Learned estimates of DFT results (not simulated directly).

the α-CdP₂(100)/rhombohedral Ga₂O₃(011̄2) heterojunction was studied in ML-r2SCAN+rVV10 with HSE06 band edges, where its valence band offset E_v(CdP₂) − E_v(Ga₂O₃) equals 2.7 eV.
the PbFCl-type BaHCl(001)/cubic AlP(110) heterojunction was studied in ML-r2SCAN+rVV10 with HSE06 band edges, where its valence band offset E_v(BaHCl) − E_v(AlP) equals -1.0 eV.
the monoclinic ZrSe₃(001)/rhombohedral MnTiO₃(101̄4) heterojunction was studied in ML-r2SCAN+rVV10 with HSE06 band edges, where its valence band offset E_v(ZrSe₃) − E_v(MnTiO₃) equals 0.5 eV.
the rhombohedral SnSb₂Te₄(0001)/cubic GaAs(110) heterojunction was studied in ML-r2SCAN+rVV10 with HSE06 band edges, where its valence band offset E_v(SnSb₂Te₄) − E_v(GaAs) equals 0.2 eV.
the cubic InAs(110)/rhombohedral BaNiF₆(101̄0) heterojunction was studied in ML-r2SCAN+rVV10 with HSE06 band edges, where its valence band offset E_v(InAs) − E_v(BaNiF₆) equals 3.4 eV.
Within ML-r2SCAN+rVV10 with HSE06 band edges, the hexagonal MoSe₂(0001)/cubic MgS(100) heterojunction is found to have a valence band offset E_v(MoSe₂) − E_v(MgS) of 0.6 eV.
Within ML-r2SCAN+rVV10 with HSE06 band edges, the orthorhombic MgB₄(100)/HfO₂(001) [Pbca] heterojunction, lattice match 3 is found to have a valence band offset E_v(MgB₄) − E_v(HfO₂) of 5.2 eV.
the orthorhombic Bi₂O₂S(011)/orthorhombic PtGeSe(010) heterojunction was studied in ML-r2SCAN+rVV10 with HSE06 band edges, where its valence band offset E_v(Bi₂O₂S) − E_v(PtGeSe) equals 0.0 eV.
Within ML-r2SCAN+rVV10 with HSE06 band edges, the hexagonal BN(0001)/hexagonal CdSe(101̄0) heterojunction is found to have a valence band offset E_v(BN) − E_v(CdSe) of -0.7 eV.
Within ML-r2SCAN+rVV10 with HSE06 band edges, the tetragonal TlInTe₂(211)/tetragonal BaAu₂O₄(101) heterojunction is found to have a valence band offset E_v(TlInTe₂) − E_v(BaAu₂O₄) of 1.5 eV.
Cmc21 Cs2S3(010) on C2/c BiVO4(010) was studied in ML-r2SCAN+rVV10 with HSE06 band edges, where its valence band offset E_v(Cs₂S₃) − E_v(BiVO₄) equals 2.0 eV.
Within ML-r2SCAN+rVV10 with HSE06 band edges, the orthorhombic ScAlO₃(100)/tetragonal NdOBr(001) heterojunction (remark: 4f levels left out) is found to have a valence band offset E_v(ScAlO₃) − E_v(NdOBr) of -0.1 eV.
the monoclinic Ga₂O₃(100)/X₁-La₂SiO₅(100) heterojunction was studied in ML-r2SCAN+rVV10 with HSE06 band edges, where its valence band offset E_v(Ga₂O₃) − E_v(La₂SiO₅) equals -0.6 eV.
Within ML-r2SCAN+rVV10 with HSE06 band edges, Fm-3m Cs2ZrCl6(100) on Cmce Bi2TeO6(010) is found to have a valence band offset E_v(Cs₂ZrCl₆) − E_v(Bi₂TeO₆) of -0.2 eV.
Fm-3m Li2O(111) on F-43m InSb(111)A was studied in ML-r2SCAN+rVV10 with HSE06 band edges, where its valence band offset E_v(Li₂O) − E_v(InSb) equals -2.6 eV.
Within ML-r2SCAN+rVV10 with HSE06 band edges, the wolframite InNbO₄(110)/cubic Si(111) heterojunction is found to have a valence band offset E_v(InNbO₄) − E_v(Si) of -3.5 eV.